Machine-learning estimates, not calculations

Compound & Symmetry & Case & Theory & Result \\
\hline
wurtzite ZnO & P63mc & Ga on Zn's site next to interstitial vanadium (V, which isn't a vacancy) & estimated DFT-HSE06 & binding energy (positive if bound) for Fermi energy at the valence band edge -1.49 eV \\
HfO2 & Pca21 & N migration by the interstitial mechanism, polar orthorhombic, charge -3 & ML-predicted DFT-HSE06 & migration barrier 1.3 eV \\